Machine-learning estimates, not calculations

1. tantalum carbide (100) (Fm-3m) with a neodymium monotelluride (100) (Fm-3m) overlayer: ML-estimated r2SCAN+rVV10 work of separation 1.3 J/m²
2. InGaP2(100) (P-4m2) [zincblende (110)] with a Gd2BiO2(103) (I4/mmm) overlayer: ML-estimated r2SCAN+rVV10 (remark: this method failed a lab check: work of separation) work of separation 0.9 J/m²
3. praseodymium oxysulfide (01-11) (P-3m1) with a calcium sulfide (100) (Fm-3m) overlayer: ML-estimated r2SCAN+rVV10 work of separation 0.8 J/m²
4. RbTbS2(10-14) (R-3m) with a cobalt chromite (110) (Fd-3m) overlayer: ML-estimated r2SCAN+rVV10 work of separation 1 J/m²
5. Nb3Pt(110) (Pm-3n) with a Ta5Ge3(110) (I4/mcm) overlayer: ML-estimated r2SCAN+rVV10 work of separation 5.2 J/m²
6. TiN(001) on SrO(001) (rock salt structure): ML-estimated r2SCAN+rVV10 (remark: this method failed a lab check: a work of adhesion's change between two substrates) work of separation 0.8 J/m²
7. boron phosphide (100) (F-43m) with a mercury polonide (100) (Fm-3m) overlayer: ML-estimated r2SCAN+rVV10 (remark: this method failed a lab check: work of separation) work of separation 1.9 J/m²
8. nickel monoaluminide (110)/silica(110) (rutile type): ML-estimated r2SCAN+rVV10 (remark: this method failed a lab check: a work of adhesion's change between two substrates) work of separation 0.8 J/m²